Wherever a method is named below, the value is a machine-learned estimate of what it would give, not a calculation or measurement. Some random noise has been added.

As for P occupying one Ge site at the interface of Ca5Si3 (relaxed from COD 1525743) on Ge(001) (remark: an idealized interface), the segregation energy (negative when the best interface site is more stable than a site inside the semiconductor) with estimated r2SCAN comes out at about -1.2 eV.
Estimated r2SCAN | the H interstitial at the interface of Ge(001) with an overlayer of ZrGe2 (remark: an idealized interface) | interfacial dopant segregation energy | -1.4 eV
In the estimated r2SCAN description of Te substituting for Si at an interface site in the YPb2/Si(111) stack (remark: an idealized interface), the segregation energy (negative when the best interface site is more stable than a site inside the semiconductor) is -1.74 eV.
If you need the segregation energy (best interface site versus semiconductor bulk, negative values favour pile-up) for Mn at an interstitial site at the interface of Ir (fcc) on Si(110) (remark: an idealized interface), estimated r2SCAN gives -2.38 eV.
Entry for the H_i defect at the boundary between Si(110) and a film of Na (remark: an idealized interface): estimated r2SCAN dopant segregation energy (best interface site relative to the semiconductor interior, negative if the interface is preferred) = -1.6 eV.
The estimated r2SCAN prediction for the interface segregation energy (referenced to the dopant inside the semiconductor, negative if the best interface site attracts it) of Sb substituting for Si sitting between the HfGe2 film and the Si(001) surface (remark: an idealized interface) is -1.02 eV.
Our estimated r2SCAN estimate of the segregation energy (dopant energy at the best interface site minus that inside the semiconductor) for Mg occupying one Si site at the TiSe/Si(001) interface (remark: an idealized interface) is -2.64 eV.
We consider the Mn_i defect at the interface between Lu (hcp) and SiGe(001) (remark: an idealized interface), for which the estimated r2SCAN dopant segregation energy is about -1.8 eV.
Result for an interstitial F atom at the interface that SiGe(001) forms with HfMo2 (remark: an idealized interface), estimated r2SCAN level, bulk-to-interface transfer energy (dopant energy at the best interface site minus that in the semiconductor): -1.4 eV.
System: C49-TiSi2 on Ge(111) with an interstitial Fe atom at the interface (remark: an idealized interface); functional: estimated r2SCAN; dopant segregation energy: -3.0 eV.
With the estimated r2SCAN functional, the dopant segregation energy (positive if the dopant prefers the semiconductor interior to every interface site) for In on the Si sublattice at the plane of contact between TiN (rock salt) and Si(111) (remark: an idealized interface) works out to -1.5 eV.
For the segregation energy (minimum dopant energy over interface sites minus its energy within the semiconductor) for an extra B atom between lattice sites located at the Si(110)/PdSi boundary (remark: an idealized interface), the estimated r2SCAN value is about -2.7 eV.
